A fitted model's guesses for real and hypothetical materials (not first-principles results):

When the rhombohedral Bi2Se3(0001)/monoclinic La2SiO5(100) interface is calculated with ML-r2SCAN+rVV10 (remark: this method failed a lab check), the interface separation energy is 0.4 J m-2.

When the cubic CoSi(100)/orthorhombic CaPtO3(110) interface is calculated with ML-r2SCAN+rVV10 (remark: this method failed a lab check), the interface separation energy is 3.0 J m-2.

When the cubic Co2FeGa(100)/monoclinic As2S3(010) interface is calculated with ML-r2SCAN+rVV10 (remark: this method failed a lab check), the interface separation energy is 2.6 J m-2.

When the tetragonal HfSiS(001)/cubic ScS(100) interface is calculated with ML-r2SCAN+rVV10 (remark: this method failed a lab check), the interface separation energy is 0.9 J m-2.

When the TiO2(112) (I41/amd)/tetragonal Cs2HgO2(110) interface is calculated with ML-r2SCAN+rVV10 (remark: this method failed a lab check), the interface separation energy is 0.4 J m-2.

We ran ML-r2SCAN+rVV10 on the tetragonal TaNi2(001)/monoclinic Nb2O5(100) interface (remark: this method failed a lab check) and found that its interface separation energy is 2.2 J m-2.

When the tetragonal Ta2B(001)/cubic MgSc2S4(110) interface is calculated with ML-r2SCAN+rVV10 (remark: this method failed a lab check), the interface separation energy is 1.9 J m-2.

We ran ML-r2SCAN+rVV10 on R-3m PdCoO2(0001) on I-42d CuGaS2(110) (remark: this method failed a lab check) and found that its interface separation energy is 2.7 J m-2.

When the rhombohedral Ni3S2(21-31)/cubic KBr(100) interface is calculated with ML-r2SCAN+rVV10 (remark: this method failed a lab check), the interface separation energy is 0.4 J m-2.

We ran ML-r2SCAN+rVV10 on the cubic CoSi(110)/tetragonal LaSF(001) interface (remark: this method failed a lab check) and found that its interface separation energy is 0.9 J m-2.

When the tetragonal CoPt(001)/tetragonal Cu2ZnGeSe4(001) interface is calculated with ML-r2SCAN+rVV10 (remark: this method failed a lab check), the interface separation energy is 2.0 J m-2.

We ran ML-r2SCAN+rVV10 on the cubic PdAs2(110)/tetragonal ZnCN2(110) interface (remark: this method failed a lab check) and found that its interface separation energy is 0.6 J m-2.

We ran ML-r2SCAN+rVV10 on the cubic Li2Te(111)/monoclinic InTaO4(010) interface (remark: this method failed a lab check) and found that its interface separation energy is 0.9 J m-2.

When P63mc MgTe(11-20) on R-3 CaSnO3(10-14) is calculated with ML-r2SCAN+rVV10 (remark: this method failed a lab check), the interface separation energy is 1.0 J m-2.

We ran ML-r2SCAN+rVV10 on the tetragonal SrGa4(101)/trigonal La2O2Se(0001) interface, coincidence cell 3 (remark: this method failed a lab check) and found that its interface separation energy is 0.8 J m-2.

When the trigonal CaMg2Sb2(0001)/tetragonal Cu2HgSiS4(001) interface is calculated with ML-r2SCAN+rVV10 (remark: this method failed a lab check), the interface separation energy is 0.9 J m-2.

We ran ML-r2SCAN+rVV10 on the hexagonal YSi2(10-10)/cubic CoSi(110) interface (remark: this method failed a lab check) and found that its interface separation energy is 2.5 J m-2.

We ran ML-r2SCAN+rVV10 on Pm-3m NdZn(110) on Fm-3m NaBr(100) (remark: this method failed a lab check) and found that its interface separation energy is 0.4 J m-2.

We ran ML-r2SCAN+rVV10 on the cubic ZnSe(110)/orthorhombic CaSO4(001) interface (remark: this method failed a lab check) and found that its interface separation energy is 0.3 J m-2.

We ran ML-r2SCAN+rVV10 on the cubic Ca3SnO(110)/cubic SiC2N4(111) interface (remark: this method failed a lab check) and found that its interface separation energy is 1.6 J m-2.

When the cubic RbCaF3(100)/trigonal Nd2O2S(0001) interface is calculated with ML-r2SCAN+rVV10 (remark: this method failed a lab check), the interface separation energy is 0.8 J m-2.

When the orthorhombic LaScO3(001)/trigonal CaMg2Sb2(0001) interface, coincidence cell 2 is calculated with ML-r2SCAN+rVV10 (remark: this method failed a lab check), the interface separation energy is 1.1 J m-2.

We ran ML-r2SCAN+rVV10 on Fm-3m TiC(100) on Fd-3m C(100), fit 2 (remark: this method failed a lab check) and found that its interface separation energy is 3.3 J m-2.

When the trigonal HfS2(0001)/SiO2(001) (I-42d) interface is calculated with ML-r2SCAN+rVV10 (remark: this method failed a lab check), the interface separation energy is 0.6 J m-2.

When the rhombohedral PdCoO2(01-12)/6H SiC(10-10) interface is calculated with ML-r2SCAN+rVV10 (remark: this method failed a lab check), the interface separation energy is 2.7 J m-2.

When the cubic Li2S(110)/hexagonal Ti(0001) interface is calculated with ML-r2SCAN+rVV10 (remark: this method failed a lab check), the interface separation energy is 1.8 J m-2.

When the monoclinic CaAl4O7(100)/tetragonal Co2B(211) interface is calculated with ML-r2SCAN+rVV10 (remark: this method failed a lab check), the interface separation energy is 1.3 J m-2.

When the orthorhombic KAuO2(010)/cubic La2Zr2O7(110) interface is calculated with ML-r2SCAN+rVV10 (remark: this method failed a lab check), the interface separation energy is 0.7 J m-2.

When the hexagonal Na3Sb(0001)/rhombohedral KYS2(0001) interface, coincidence cell 4 is calculated with ML-r2SCAN+rVV10 (remark: this method failed a lab check), the interface separation energy is 0.8 J m-2.

We ran ML-r2SCAN+rVV10 on the orthorhombic Mo2C(101)/cubic ErAs(100) interface (remark: this method failed a lab check) and found that its interface separation energy is 2.4 J m-2.

We ran ML-r2SCAN+rVV10 on the cubic TaC(100)/cubic Cu2O(111) interface (remark: this method failed a lab check) and found that its interface separation energy is 2.0 J m-2.

We ran ML-r2SCAN+rVV10 on the TiO2(112) (I41/amd)/cubic NdCd(110) interface (remark: this method failed a lab check) and found that its interface separation energy is 2.0 J m-2.